Within an ML model of the study of adsorption in HSE06 (starting from r²SCAN's structures), fcc metallic rhodium(111) surface is found to have a hydrogen adsorption energy calculated with the HSE06 hybrid functional of -0.69 eV. The (111) surface of ZnCu3 (space group Pm-3m) was studied in an ML model of the study of adsorption in HSE06+D4 (starting from r²SCAN's structures), where its adsorption energy of sulfur from HSE06 with the D4 dispersion correction equals -1.22 eV. Within ML-RPBE, MoTa4N4(001) surface (space group I4/m) is found to have a DFT-RPBE adsorption energy E_ads of O of -1.35 eV. Pt2NiTi(111) surface (space group P4/mmm) was studied in ML-RPBE, where its DFT-RPBE adsorption energy E_ads of O equals -0.38 eV. Within an ML model of the study of adsorption in HSE06 (starting from r²SCAN's structures), Cu9Nb3Ge4(101) surface (space group P-4) is found to have a hydrogen adsorption energy calculated with the HSE06 hybrid functional of -0.84 eV. Within ML-RPBE, Al10TaGe3(0001) surface (space group P-3m1) is found to have a DFT-RPBE adsorption energy E_ads of O of -1.04 eV. Within ML-r²SCAN, spinel calcium chromite(100) surface is found to have an adsorption energy E_ads of Cl at the r2SCAN level of -1.47 eV. Within ML-r²SCAN, AlTaSi(210) surface (space group Pnma) is found to have an adsorption energy E_ads of F at the r2SCAN level of -1.72 eV. Within ML-r²SCAN, Nb5TiC4(100) surface (space group C2/m) is found to have an adsorption energy E_ads of H at the r2SCAN level of -1.23 eV. Within ML-RPBE, the (001) surface of ZrGaCd (space group Pnma) is found to have a DFT-RPBE adsorption energy E_ads of C of 2.25 eV. Within ML-RPBE, ordered Zr0.75Ti0.25N(201) surface (space group C2/m) is found to have a DFT-RPBE adsorption energy E_ads of H of -0.20 eV. Within an ML model of the study of adsorption in HSE06 (starting from r²SCAN's structures), Zn4W2Er(110) surface (space group I4/mmm) is found to have an adsorption energy E_ads of CO calculated with the HSE06 hybrid functional of -2.29 eV. Within ML-r²SCAN, Be2Os2SiP(100) surface (space group C2) is found to have a ΔE_HCOO* (r2SCAN) of -2.54 eV. Within an ML model of the study of adsorption in HSE06+D4 (starting from r²SCAN's structures), Ti3HgSe2(001) surface (space group I4mm) is found to have an adsorption energy of hydrogen from HSE06 with the D4 dispersion correction of -0.02 eV. Within ML-r²SCAN, SnAg3Li3(10-11) surface (space group R3m) is found to have a ΔE_CO* (r2SCAN) of -0.75 eV. Within an ML model of the study of adsorption in HSE06+D4 (starting from r²SCAN's structures), the (001) surface of MgCr2O7 (space group P21) is found to have an adsorption energy of carbon from HSE06 with the D4 dispersion correction of 4.34 eV.